* (001) orthorhombic Sr-Ir compound Sr₃Ir surface in Cmcm: ML-r2SCAN+rVV10 surface energy γ 0.52 J/m^2